WMo31O48 (R3)
functional: ML-r²SCAN+U
energy of formation: -1.89 eV/atom

tetragonal NiPt₂Zn₄ (P4₂/mnm, no. 136)
functional: ML-r²SCAN
energy of formation: -0.42 eV/atom